| Crystal | Method | Remark | Formation energy [eV/atom] |
|---|---|---|---|
| amorphous Ti71B16Al13 | ML-r2SCAN | a learned potential made the glass | -0.2 |
| a-C–H (55 at.% C and 45 at.% H, 1.960 g/cm3) | ML-r2SCAN+rVV10 | a learned potential made the glass | 0.2 |
| a-Sn₀.₅₂Al₀.₂₄Hf₀.₁₆Zn₀.₀₈O₁.₈ | ML-r2SCAN+rVV10 | a learned potential made the glass | -2.4 |
| amorphous Sb29Sn11Se60 | ML-r2SCAN+rVV10 | a learned potential made the glass | -0.2 |
| a-SiMgBaOxNy (Si:Mg:Ba = 46:43:11, O:N = 80:20) | ML-r2SCAN+rVV10 | a learned potential made the glass | -2.6 |
| amorphous Fe72B22Ta6 | ML-r2SCAN | a learned potential made the glass | 0.0 |
| a-S₇Te₃₅Ti₄₀Zn₁₈ | ML-r2SCAN+rVV10 | a learned potential made the glass | -0.5 |
| a-SiAlZrOxNy (Si:Al:Zr = 74:19:7, O:N = 29:71) | ML-r2SCAN+rVV10 | a learned potential made the glass | -1.7 |